Calculated results with some random noise added

crystal	symmetry	case	method	remark	result
beta-Ga2O3	C2/m	Zn on the Ga site beside Ca substituting for Ga	approximate HSE06	-	complex binding energy with E_F at mid-gap -0.15 eV
MoS2	-	interstitial Li atoms with charge +1, bulk 2H	approximate HSE06	-	activation energy for migration (within the (0 0 1) plane) 0.36 eV
m-HfO2	-	Nb on Hf's site next to Zr on Hf's site	approximate HSE06	-	0/-1 thermodynamic level (from VBM) 5.08 eV
Y2O3	Ia-3	Al atom at an interstitial site, q = +1, bixbyite	approximate r2SCAN	-	energy barrier for diffusion (excluding formation) (in all three dimensions) 1.06 eV
ZnS	F-43m	interstitial zirconium diffusion, zinc-blende, charge +2	approximate HSE06	-	long-range migration barrier (in all three dimensions) 0.64 eV
rutile GeO2	P42/mnm	vacant Ge site beside a Sb atom occupying a Ge site	approximate HSE06	v_Ge can rearrange into a lower defect	energy released by the reaction Sb_Ge(+1) + v_Ge(-3) → Sb_Ge–v_Ge(-2) 2.16 eV
YOF	R-3m	Mn interstitial in charge state +2, rhombohedral, unpaired electrons: 5	approximate r2SCAN	In r2SCAN the search met a form with two or more host atoms on other elements' sites, 2.6 eV under the path's top	migration energy (within the (0 0 1) plane) 3.12 eV
HfZrO4	Pc	Ta on Hf's site next to a vacancy of O, an ordered alloy	approximate HSE06	-	charge-conserving binding energy for Ta_Hf(-1) + v_O(0) → Ta_Hf–v_O(-1) 0.76 eV
α-Al2O3	-	N_O substitutional defect with Y on the Al sublattice as its nearest neighbour	approximate HSE06	-	position of the +1/0 level above the VBM 1.62 eV
α-quartz SiO2	-	C_Si-V_O complex	approximate HSE06	C_Si–v_O(+2) may not be converged; C_Si–v_O(0) may not be converged; C_Si–v_O(0) has rearranged away from the named sites	CBM-referenced depth of ε(+2/0) 3.99 eV
orthorhombic NiSi	-	Mo substituting Ni and migrating via a Ni vacancy	approximate r2SCAN	-	rate-limiting migration barrier (along [0 1 0]) 2.36 eV
4H-SiC	-	C at an interstitial site immediately neighbouring substitutional Ti on the Si site	approximate HSE06	-	complex binding energy for total charge -1 1.24 eV
β-Si3N4	-	O on N's site next to Si on N's site	approximate HSE06	-	+2/0 charge-state transition energy above the VBM 2.54 eV
MgO	Fm-3m	nearest-neighbor pair of Ti replacing a Mg atom and F substituting for O	approximate HSE06	-	binding energy (positive if they attract) (F_O(+1) + Ti_Mg(+2) → F_O–Ti_Mg(+3)) -1.27 eV
wurtzite AlN	-	1NN complex of one Ge atom in place of a host Al atom with the Li-on-Al substitution	approximate HSE06	-	binding energy (positive if they attract) (between neutral defects) 4.64 eV
ZrSiO4	I41/amd	La on Zr's site next to N on O's site	approximate HSE06	-	ε(+1/0) above the valence band maximum 1.4 eV